Machine-learning estimates, not calculations

formula & space group & case & method & remark & result \\
\hline
wurtzite ZnO & P63mc & Ta on Zn's site next to interstitial Cu & ML-HSE06 & shallow levels aren't counted & transition level above valence band (+2/+1) 2.38 eV \\
zinc-blende CdTe & - & Be$_{i}$ migration, charge state +2 & estimated HSE06 & - & migration barrier 0.71 eV \\